ML estimates for materials that may not exist (not simulated directly).

We ran ML-r²SCAN with HSE06 band edges on zirconium incorporated on the scandium sublattice (ZrSc) in BiScO₃ [C2/c, No. 15] (remark: further charges may be stable) and found that its E(+/0) - E_VBM is 3.42 eV. We ran ML-r²SCAN with HSE06 band edges on Ho on La's site in La2W3O12 [Pbcn] (remark: further charges may be stable; 4f levels left out) and found that its E(+/0) - E_VBM is 0.92 eV. We ran ML-r²SCAN with HSE06 band edges on fluorine incorporated on the oxygen sublattice (FO) in BaCu₂O₄ [Pnma, No. 62] (remark: further charges may be stable) and found that its E(+/0) - E_VBM is 1.23 eV. We ran ML-r²SCAN with HSE06 band edges on C on P's site in Al7In27Ga4P38 [P1] (remark: further charges may be stable) and found that its E(+/0) - E_VBM is 0.01 eV. We ran ML-hybrid DFT (HSE06) on Hf on Y's site in YCuS2 [Pnma] (remark: further charges may be stable) and found that its E(+/0) - E_VBM is 2.08 eV. We ran ML-r²SCAN with HSE06 band edges on molybdenum incorporated on the vanadium sublattice (Mo(V)) in Zn₄V₂O₉ [P2₁, No. 4] (remark: further charges may be stable) and found that its E(+/0) - E_VBM is 3.20 eV. When P vacancy in Sc2O(PO4) [P-1] is calculated with ML-hybrid DFT (HSE06) (remark: further charges may be stable), the E(+/0) - E_VBM is 1.19 eV. We ran ML-r²SCAN+rVV10 with HSE06 band edges on an interstitial hydrogen atom (Hᵢ) in Ho₂Te₃ [P-1, No. 2] (remark: further charges may be stable; 4f levels left out) and found that its E(+/0) - E_VBM is 0.70 eV. We ran ML-r²SCAN+rVV10 with HSE06 band edges on barium incorporated on the potassium sublattice (BaK) in KCdSb [P4/nmm, No. 129] (remark: further charges may be stable) and found that its E(+/0) - E_VBM is 0.32 eV. We ran ML-r²SCAN with HSE06 band edges on As on S's site in FeSbS [P21/c] (remark: further charges may be stable) and found that its E(+/0) - E_VBM is 0.36 eV. When terbium incorporated on the magnesium sublattice (TbMg) in MgCdSi₂P₄ [I-4, No. 82] is calculated with ML-hybrid DFT (HSE06) (remark: further charges may be stable; 4f levels left out), the E(+/0) - E_VBM is 2.02 eV. When an interstitial hydrogen atom (Hᵢ) in Li₂Se [P4₃2₁2, No. 96] is calculated with ML-hybrid DFT (HSE06) (remark: further charges may be stable), the E(+/0) - E_VBM is 1.95 eV. We ran ML-hybrid DFT (HSE06) on a potassium self-interstitial (Kᵢ) in RbKVSeS₂ [C2/m, No. 12] (remark: further charges may be stable) and found that its E(+/0) - E_VBM is 1.46 eV. When an oxygen monovacancy (VO) in FeSc₃O₆ [Ia-3, No. 206] is calculated with ML-DD-RSH-CAM (remark: further charges may be stable), the E(+/0) - E_VBM is 4.19 eV. When chlorine incorporated on the oxygen sublattice (ClO) in B₂O₃ [Cmc2₁, No. 36] is calculated with ML-DD-RSH-CAM (remark: further charges may be stable), the E(+/0) - E_VBM is 7.96 eV. We ran ML-r²SCAN+rVV10 with HSE06 band edges on a chlorine monovacancy (VCl) in Ta₂AlInBi₈Cl₆ [P-1, No. 2] (remark: further charges may be stable) and found that its E(+/0) - E_VBM is 0.71 eV. When oxygen incorporated on the fluorine sublattice (OF) in SrMgBiF [P4/nmm, No. 129] is calculated with ML-r²SCAN+rVV10 with HSE06 band edges (remark: further charges may be stable), the E(+/0) - E_VBM is 0.01 eV. When rhenium incorporated on the molybdenum sublattice (ReMo) in majindeite (Mg₂Mo₃O₈) is calculated with ML-hybrid DFT (HSE06) (remark: further charges may be stable), the E(+/0) - E_VBM is 1.25 eV. We ran ML-r²SCAN with HSE06 band edges on an oxygen self-interstitial (Oᵢ) in Li₄YGa₃O₈ [P1, No. 1] (remark: further charges may be stable) and found that its E(+/0) - E_VBM is 1.09 eV. When a silicon self-interstitial (Siᵢ) in Sr₃CaSiP₇ [Pnma, No. 62] is calculated with ML-hybrid DFT (HSE06) (remark: further charges may be stable), the E(+/0) - E_VBM is 0.75 eV. When an oxygen monovacancy (VO) in ZnGa₂O₄ [P4₁22, No. 91] is calculated with ML-r²SCAN with HSE06 band edges (remark: further charges may be stable), the E(+/0) - E_VBM is 2.62 eV. When an interstitial hydrogen atom (Hᵢ) in Ba₂Bi₂O₇ [Imma, No. 74] is calculated with ML-r²SCAN with HSE06 band edges (remark: further charges may be stable), the E(+/0) - E_VBM is 1.41 eV. We ran ML-hybrid DFT (HSE06) on tungsten incorporated on the tantalum sublattice (WTa) in LuTaO₄ [C2/c, No. 15] (remark: further charges may be stable) and found that its E(+/0) - E_VBM is 3.78 eV. When an oxygen self-interstitial (Oᵢ) in titanite-type CaAlTaO₅ is calculated with ML-hybrid DFT (HSE06) (remark: further charges may be stable), the E(+/0) - E_VBM is 1.36 eV.